These calculated values have been blurred a little, so none is exact.

The approximate r²SCAN (VASP, relaxed, spin orbit: False) functional places the impurity segregation energy from the bulk for Sb_Ge at the a-Ti0.50Ge0.50/Ge contact (plane 4, site 1, 4 Ge neighbours, sample 1) at about -0.09 eV.
Question: For gallium replacing silicon at site 3 (surrounded by 2 Ti and 4 Si) in atomic plane 1 of sample 2 of an amorphous Ti0.33Si0.67 contact on silicon, what is the impurity segregation energy from the bulk in approximate r²SCAN (VASP, relaxed)? Answer: -1.22 eV.
The approximate r²SCAN (VASP, unrelaxed) functional places the impurity segregation energy from the bulk for As for Si in the film (site 8, with 9 Ti as neighbours) at a contact of amorphous Ti0.62(Si,Ge)0.38 on Si0.5Ge0.5, sample 2 at -1.51 eV.
Entry for Si0.5Ge0.5 contacted by amorphous Ti0.50(Si,Ge)0.50 (sample 22) with As in place of Ge at site 3 of plane 5 (neighboring atoms: 2 Ge, 2 Si): approximate r²SCAN (VASP, relaxed) impurity segregation energy from the bulk = about -0.3 eV.
Evaluating the impurity segregation energy from the bulk for Sn_Si at the a-Hf0.50Si0.50/Si contact (plane 3, site 1, 4 Si neighbours, sample 3) with approximate r²SCAN (VASP, relaxed, spin orbit: False) gives about -0.1 eV.
For a system consisting of substitutional Sb on Si site 2 (2 Ge and 2 Si neighbors) in layer 1 of the a-Ti0.50(Si,Ge)0.50/Si0.5Ge0.5 interface (sample 11), the approximate r²SCAN (VASP, unrelaxed) impurity segregation energy from the bulk is about -1.15 eV.
Question: For the phosphorus dopant replacing germanium at site 3 of atomic plane 2 (coordinated by 2 Ge and 2 Si) at the interface between Si0.5Ge0.5 and amorphous Ti0.50(Si,Ge)0.50, wide sample 1, what is the impurity segregation energy from the bulk in approximate r²SCAN (VASP, relaxed)? Answer: about -1.0 eV.
